Crystal	Functional	Remark	n-type barrier height [eV]
monolayer antimonene on Pb(100)	ML-r2SCAN+rVV10 with HSE06 band edges	this method failed a lab check	0.68